Estimates for ideal, clean interfaces

We ran ML-r2SCAN+rVV10 on P63/mmc Ho(10-10) on P63/mmc NiSb(10-11) and found that its work of separation is 3.35 J/m².
When a Nb2C(011)/Sr3P4(110) junction is calculated with ML-r2SCAN+rVV10 (remark: this method failed a lab check: work of separation), the work of separation is 2.15 J/m².
We ran ML-r2SCAN+rVV10 on CuPd(110) on Re-ended ReB2(0001) (rhenium diboride structure) (remark: this method has passed no lab check, and failed one on pairs that react) and found that its work of separation is 4.36 J/m².
We ran ML-r2SCAN+rVV10 on an ErMg(111)/MnTiO3(0001) junction (remark: this method failed a lab check: work of separation) and found that its work of separation is 2.9 J/m².
We ran ML-r2SCAN+rVV10 on a ZrRu(110)/ZrTe(10-10) junction and found that its work of separation is 1.84 J/m².
We ran ML-r2SCAN+rVV10 on a Be(0001)/TiSi2(001) (Cmcm) junction and found that its work of separation is 2.43 J/m².
We ran ML-r2SCAN+rVV10 on a Li(111)/Pd5B2(201) junction and found that its work of separation is 2.82 J/m².
We ran ML-r2SCAN+rVV10 on P63/mmc InGaO3(10-12) on I-42d AgAlTe2(101) and found that its work of separation is 1.17 J/m².